Estimates, from a fitted model

For each compound: ML-estimated highest phonon frequency [cm-1]; ML-estimated bulk modulus [gigapascals]; ML-estimated average volume per atom [Å³]; ML-estimated shear modulus [GPa]
PGa(SeO4)2, 1074, 38.2, 13.05, 28
KSe2, 260, 15.3, 31.2, 7.8
MgTeO4, 813, 154, 10.98, 90
PdBr4 (space group I4/mmm), 282, 14.9, 28.6, 7.3
Nd6TeO12 (space group R-3), 662, 149, 14.88, 67
KBrCl4 (space group I4/mcm), 377, 10.7, 29.3, 4.7
Cu0.96Cd0.04Br, 158, 36.7, 23.6, 11
Li2C3O5, 1716, 36.7, 10.07, 23